Machine-learning estimates, not calculations

According to surrogate r2SCAN+rVV10, the hexagonal LaBr3 (10-10)/orthorhombic TlI (010) interface has an ideal work of separation (W_sep) of 0.23 J/m^2. At the surrogate r2SCAN+rVV10 level, the hcp Os (10-10)/half-Heusler ZrCoBi (110) interface (remark: this method failed a lab check: work of separation) shows an ideal work of separation (W_sep) of 3.87 J/m^2. According to surrogate r2SCAN+rVV10, the tetragonal FePd (001)/cubic LaMg2 (111) interface has an ideal work of separation (W_sep) of 3.18 J/m^2. According to surrogate r2SCAN+rVV10, P-6m2 ZrTe(11-20) on Im-3m Mo(100) has an ideal work of separation (W_sep) of 3.13 J/m^2. According to surrogate r2SCAN+rVV10, the MAX-phase V2GaC (0001)/tetragonal Zr2Ni (211) interface has an ideal work of separation (W_sep) of 4.19 J/m^2. According to surrogate r2SCAN+rVV10, the cubic ZrRu (110)/hexagonal Ni3N (0001) interface has an ideal work of separation (W_sep) of 4.61 J/m^2. According to surrogate r2SCAN+rVV10, the chalcopyrite AgGaTe2 (110)/tetragonal BaTiO3 (210) interface has an ideal work of separation (W_sep) of 0.84 J/m^2. At the surrogate r2SCAN+rVV10 level, the orthorhombic PtSi (100)/orthorhombic Sr3P4 (110) interface (remark: this method failed a lab check: work of separation) shows an ideal work of separation (W_sep) of 1.72 J/m^2.